Properties predicted by machine learning for materials that may not exist (not calculations)

When C7H7NO6Sr (P-1) is calculated with ML-r²SCAN0, the static ε_r is 4.80.

We ran ML-r²SCAN+rVV10 on C8H23NaN2O5 (P-1) and found that its formation energy is -0.48 eV atom⁻¹.

When Al(001) on CeO2(111) (fluorite structure) is calculated with ML-r²SCAN+rVV10 (remark: this method failed a lab check), the work of separation is 1.83 J m-2.

When the CaCe2Se4(2 1 1) surface (I-42d) is calculated with ML-r²SCAN+rVV10, the surface energy per unit area is 0.83 J m-2.

We ran ML-r²SCAN on CrNi3P4 (Pm) and found that its G-modulus is 90 GPa.

When Y12ScGa45 (R-3m) is calculated with ML-r²SCAN, the compression modulus is 76 GPa.

When NdSc3Mn4O12 (Im-3) is calculated with ML-r²SCAN+U, the formation energy is -2.96 eV atom⁻¹.

We ran ML-HSE on melt-quenched amorphous Si0.96Ti0.04O1.607N0.262 (remark: a learned potential made the glass) and found that its predicted bandgap with tail states is 3.87 eV.

We ran ML-r²SCAN+rVV10 on KTlH2Cl4 (I422) and found that its hole effective mass is 0.86 mₑ.

When amorphous 80.2GeO<sub>2</sub>–17.4Ta<sub>2</sub>O<sub>5</sub>–2.4Bi<sub>2</sub>O<sub>3</sub> (mol%) is calculated with ML-r²SCAN+rVV10 (remark: a learned potential made the glass), the volumetric mass density is 5.12 g cm⁻³.

When SrGe on 6H-SiC(000-1) is calculated with ML-r²SCAN with HSE06 band edges (remark: this method failed a lab check), the φ_Bn is 2.28 eV.

When the IrSn2/Si(111) contact, with Hf segregated at the interface is calculated with ML-r²SCAN with HSE06 band edges (remark: this method failed a lab check), the φ_Bn is 0.50 eV.

When CdZn2TeSe2 (Cc) is calculated with ML-HSE, the predicted VBM–CBM gap is 1.96 eV.

We ran ML-r²SCAN on Ca5CdO6 (C2/m) and found that its conduction-band effective mass is 0.46 mₑ.

We ran ML-r²SCAN+rVV10 on Y2ZnTe (R-3m) and found that its formation energy is -0.93 eV atom⁻¹.

When CsNbOBr4 (C2) (temp. 300 K) is calculated with ML-r²SCAN+rVV10, the lattice thermal conductivity without isotope scattering is 0.96 W/(m K).